Within ML-r²SCAN with HSE06's shift, amorphous Se0.5Sr0.29Te0.21 (remark: a learned potential made the glass; this method failed a lab check) is found to have a predicted band gap energy by the Tauc method of 1.52 eV.

amorphous Zr0.4Mg0.3La0.24Al0.06O1.55 was studied in ML-r²SCAN with HSE06's shift (remark: a learned potential made the glass; this method failed a lab check), where its predicted band gap energy by the Tauc method equals 5.34 eV.

Within ML-r²SCAN with HSE06's shift, amorphous Ti0.6Si0.4O2 (remark: a learned potential made the glass; this method failed a lab check) is found to have a predicted band gap energy by the Tauc method of 4.37 eV.

amorphous B55Nb36P9 oxide was studied in ML-r²SCAN with HSE06's shift (remark: a learned potential made the glass; this method failed a lab check), where its predicted band gap energy by the Tauc method equals 4.47 eV.

amorphous B71Al24Y5 oxynitride with 30% N was studied in ML-r²SCAN with HSE06's shift (remark: a learned potential made the glass; this method failed a lab check), where its predicted band gap energy by the Tauc method equals 5.25 eV.

amorphous aluminum silicon zirconium oxynitride (Si/(Al+Si+Zr) = 0.33, Zr/(Al+Si+Zr) = 0.3, N/(N+O) = 0.5) was studied in ML-r²SCAN with HSE06's shift (remark: a learned potential made the glass; this method failed a lab check), where its predicted band gap energy by the Tauc method equals 3.71 eV.

amorphous Fe69Si19Al9Zr3 oxide was studied in ML-r²SCAN with HSE06's shift (remark: a learned potential made the glass; this method failed a lab check), where its predicted band gap energy by the Tauc method equals 4.12 eV.

amorphous Si50Al40B10 oxynitride with 50% N was studied in ML-r²SCAN with HSE06's shift (remark: a learned potential made the glass; this method failed a lab check), where its predicted band gap energy by the Tauc method equals 5.05 eV.

amorphous Si52Al26W22 oxide was studied in ML-r²SCAN with HSE06's shift (remark: a learned potential made the glass; this method failed a lab check), where its predicted band gap energy by the Tauc method equals 4.56 eV.

Within ML-r²SCAN with HSE06's shift, amorphous Ge27Sb20As7Te46 (remark: a learned potential made the glass; this method failed a lab check) is found to have a predicted band gap energy by the Tauc method of 0.46 eV.

amorphous Si96Mg4 oxide was studied in ML-r²SCAN with HSE06's shift (remark: a learned potential made the glass; this method failed a lab check), where its predicted band gap energy by the Tauc method equals 7.66 eV.

amorphous S0.7Se0.21Ge0.09 was studied in ML-r²SCAN with HSE06's shift (remark: a learned potential made the glass; this method failed a lab check), where its predicted band gap energy by the Tauc method equals 2.16 eV.